The following values are all machine-learning estimates of the named functional's results, rather than calculations or measurements. Some random noise has been added.

ML-predicted r2SCAN | Sn at a site normally held by Ge in the interfacial region of amorphous Ho0.7Si0.3O1.41N0.16/Ge(001) (remark: an idealized interface; a learned potential made the glass) | segregation energy (energy change on moving the dopant from inside the semiconductor to its most stable interface site) | -0.11 eV
In the ML-predicted r2SCAN description of the ScPd3 (relaxed from COD 1523568)/Ge(111) interface with interstitial Co (remark: an idealized interface), the bulk-to-interface segregation energy is about -1.9 eV.
Applied to a single Bi atom replacing Si at the interface that Si(110) forms with Cr3Si (remark: an idealized interface), ML-predicted r2SCAN gives the segregation energy per dopant atom as -1.4 eV.
With ML-predicted r2SCAN, the interfacial segregation energy for Se occupying one Ge site sitting between the PtGe2 film and the Ge(111) surface (remark: an idealized interface) is -2.4 eV.
Based on ML-predicted r2SCAN, the best-site segregation energy for the Te-on-Ge substitution located at the Ge(111)/C49-TiSi2 (C49) boundary (remark: an idealized interface) is estimated at about -2.75 eV.
In this work, the segregation energy (energy change on moving the dopant from inside the semiconductor to its most stable interface site) for substitutional Sb at the junction of Ga and Si(110) (remark: an idealized interface) at the ML-predicted r2SCAN level is -0.8 eV.
